Machine-learning estimates, not calculations

When P63/mmc Ru(0001) on I4/mmm CaO2(001) is calculated with surrogate r2SCAN+rVV10 (remark: this method failed a lab check: work of separation), the work of separation is 4.93 J/m².

We ran surrogate r2SCAN+rVV10 on hexagonal PtSb(10-11) deposited on B1 lithium hydride (100) (remark: this method failed a lab check: work of separation) and found that its work of separation is 1.26 J/m².

When B2 TbZn(110) deposited on tetragonal niobium arsenide (101) is calculated with surrogate r2SCAN+rVV10, the work of separation is 2.73 J/m².

We ran surrogate r2SCAN+rVV10 on Fm-3m Rh2P(110) on P63/mmc Hf(10-11) and found that its work of separation is 4.24 J/m².

We ran surrogate r2SCAN+rVV10 on trigonal tantalum hemicarbide (0001) deposited on hexagonal AuSn(10-10) and found that its work of separation is 3.27 J/m².

We ran surrogate r2SCAN+rVV10 on L12 ThRh3(111) deposited on hexagonal Pd2Ge(11-21) and found that its work of separation is 3.39 J/m².

We ran surrogate r2SCAN+rVV10 on tetragonal CoPt(100) deposited on tetragonal zinc fluoride (100) (remark: this method failed a lab check: work of separation) and found that its work of separation is 0.93 J/m².

We ran surrogate r2SCAN+rVV10 on the C40-type niobium disilicide (11−21)–palladium(001) interface (remark: this method has passed no lab check, and failed one on pairs that react) and found that its work of separation is 4.35 J/m².